{"compound": "SrNi7Pd8F48", "space_group": "P-1", "method": "ML-r²SCAN0", "predicted Eg [eV]": 4.51}
{"compound": "MgS₁₋ₓTeₓ (x = 0.8125)–Hg₀.₃₇₅Cd₀.₆₂₅S₀.₂₅Te₀.₇₅ heterointerface on a (001) MgTe substrate", "method": "ML-HSE06 + spin-orbit coupling", "remark": "this method failed a lab check", "Ec(Hg₀.₃₇₅Cd₀.₆₂₅S₀.₂₅Te₀.₇₅) - Ec(MgS₀.₁₈₇₅Te₀.₈₁₂₅) [eV]": -1.50}
{"compound": "crystalline HfAlN₂/Al₂O₃ gate stack, with 7 interfacial O atoms per nm²", "method": "ML-r2SCAN", "remark": "a learned potential made the glass", "rigid work of separation [J/m^2]": 4.58}
{"compound": "Ba₅P₄O₁₅", "space_group": "P6₃mc", "method": "ML-HSE06", "predicted Eg [eV]": 6.24}
{"compound": "HfW2 on AlN(0001)", "method": "ML-r²SCAN with HSE06 band edges", "remark": "this method failed a lab check", "n-type SBH [eV]": 3.13}
{"compound": "CdSnO₂(101) surface", "space_group": "Pbca", "method": "ML-r2SCAN", "ionization potential (IP) [eV]": 5.02}
{"compound": "Fe₄Co₃Ir", "space_group": "Im3̄m", "method": "ML-r2SCAN", "compression modulus [GPa]": 213}
{"compound": "RbCuSe₄", "space_group": "P2₁2₁2₁", "system": "temperature: 300", "method": "ML-r²SCAN+rVV10", "directionally averaged lattice thermal conductivity κl at 300 K for a monoisotopic composition (Peierls–Boltzmann equation, r2SCAN) [W m-1 K-1]": 0.64}
{"compound": "amorphous Si67La33 oxynitride with 19% N", "method": "ML-r2SCAN", "remark": "a learned potential made the glass", "per-atom formation energy [eV/atom]": -2.82}
{"compound": "ScCo₄Zn₈", "space_group": "I4/mmm", "method": "ML-PBEsol + spin-orbit coupling", "resistivity ρ at 300 K [μΩ-cm]": 24.9}
{"compound": "CaGe₂", "space_group": "Cmcm", "system": "one germanium and one calcium atom with their lattice sites swapped, charge: 0", "method": "ML-r2SCAN", "energy required to interchange two atoms on nearby lattice sites [eV]": 2.14}
{"compound": "Ta₂FePtSn₂", "space_group": "I4̄2d", "system": "Ga on the Sn site (Ga_Sn)", "method": "ML-r²SCAN with HSE06 band edges", "remark": "further charges may be stable", "charge-state transition level (0/−1) referenced to the VBM [eV]": 0.05}